Surrogate-model predictions for materials that may not exist (not simulated directly).

With ML-r2SCAN, we obtain for Sr4YAg in C2/c a ΔHf of -0.01 eV atom⁻¹.
Calculations on InGaSb2(100) (P-4m2) [zincblende (110)] grown on YScO3(100) (Pnma) with ML-r2SCAN+rVV10 (remark: this method failed a lab check) yield a work of separation of 0.73 J/m^2.
With ML-r2SCAN, we obtain for the SiGe(110)–NbRh3 interface an interface energy E_int of -0.43 J/m^2.
Calculations on MoSi2N4 monolayer in contact with Ag(110) with ML-r2SCAN+rVV10 yield an unrelaxed work of separation W_sep of 0.43 J/m^2.